Estimated by a model fitted to DFT

Sc₂O₂S(0001) [P6₃/mmc]/Ba₂PbO₄(001) [I4/mmm] was studied in estimated r2SCAN+rVV10, where its work of separation equals 1.02 J/m².

Within estimated r2SCAN+rVV10, Bi₂O₂Se(112) [I4/mmm]/BaSiO₃(001) [P2₁2₁2₁] is found to have a work of separation of 0.82 J/m².

Within estimated r2SCAN+rVV10, Rh(001) deposited on β-gallia-structured Ga₂O₃(010) (remark: this method failed a lab check: a work of adhesion's change between two substrates) is found to have a work of separation of 2.23 J/m².

CuAu₃(111) [Pm3̄m]/MoO₂(100) [P4₂/mnm] was studied in estimated r2SCAN+rVV10, where its work of separation equals 0.87 J/m².

Within estimated r2SCAN+rVV10, Fddd TiGe2(111) on P-3m1 CaZn2As2(10-11) (remark: this method failed a lab check: work of separation) is found to have a work of separation of 0.7 J/m².

Within estimated r2SCAN+rVV10, Re(0001) deposited on OsB₂(210) (remark: this method has passed no lab check, and failed one on pairs that react) is found to have a work of separation of 4.27 J/m².

Nb₃Pt(110) [Pm3̄n]/Hf(101̄0) [P6₃/mmc] was studied in estimated r2SCAN+rVV10, where its work of separation equals 4.46 J/m².

InGaSb₂(112) [P4̄m2] [zincblende (110)]/NaAlF₄(010) [Cmcm] was studied in estimated r2SCAN+rVV10, where its work of separation equals 0.19 J/m².

Within estimated r2SCAN+rVV10, Pm-3m NiAl(111) on I-42d CuInSe2(110) (remark: this method failed a lab check: work of separation) is found to have a work of separation of 1.67 J/m².

Within estimated r2SCAN+rVV10, NbRu(101) [P4/mmm]/YSi₂(101̄0) [P6/mmm] is found to have a work of separation of 3.44 J/m².

KMgF₃(110) [Pm3̄m]/AlInN₂(100) [Pmc2₁] [wurtzite (11-20)] was studied in estimated r2SCAN+rVV10, where its work of separation equals 1.47 J/m².

Within estimated r2SCAN+rVV10, Pm-3m TiTc(111) on P-3m1 CaMg2As2(0001) (remark: this method failed a lab check: work of separation) is found to have a work of separation of 2.99 J/m².

Mo₃Te₄(101̄1) [R3̄]/Ra(110) [Im3̄m] was studied in estimated r2SCAN+rVV10, where its work of separation equals 1.39 J/m².

Ta₂Ni(110) [I4/mcm]/Ir(111) [Fm3̄m] was studied in estimated r2SCAN+rVV10, where its work of separation equals 6.25 J/m².

LaRh(001) [Cmcm]/TlSbTe₂(0001) [R3̄m] was studied in estimated r2SCAN+rVV10 (remark: this method failed a lab check: work of separation), where its work of separation equals 1.16 J/m².

Within estimated r2SCAN+rVV10, Pnma SnSe(100) on R-3m KLaTe2(01-12) is found to have a work of separation of 0.27 J/m².

Within estimated r2SCAN+rVV10, ZrS(001) [P4/nmm]/Sr₄As₂O(001) [I4/mmm] (remark: this method failed a lab check: work of separation) is found to have a work of separation of 0.47 J/m².

Within estimated r2SCAN+rVV10, C(0001) [P6₃/mmc]/In₄Te₃(010) [Pnnm] (remark: this method failed a lab check: work of separation) is found to have a work of separation of 0.22 J/m².

Within estimated r2SCAN+rVV10, FePt(101) [P4/mmm]/CaAgP(101̄0) [P6̄2m] (remark: this method failed a lab check: work of separation) is found to have a work of separation of 2.52 J/m².

HoRh(110) [Pm3̄m]/NiTe₂(0001) [P3̄m1] was studied in estimated r2SCAN+rVV10, where its work of separation equals 2.04 J/m².

Amm2 BaTiO3(100) on P-3m1 La2O2S(01-11) was studied in estimated r2SCAN+rVV10, where its work of separation equals 1.51 J/m².

Within estimated r2SCAN+rVV10, P21/c MoO2(010) on I4/mmm TiAl3(112) is found to have a work of separation of 2.77 J/m².

CaF₂(110) [Fm3̄m]/RbIO₃(112̄0) [R3m] was studied in estimated r2SCAN+rVV10, where its work of separation equals 0.49 J/m².

Mg(0001) [P6₃/mmc]/Ca₂PI(0001) [R3̄m] was studied in estimated r2SCAN+rVV10 (remark: this method failed a lab check: work of separation), where its work of separation equals 0.16 J/m².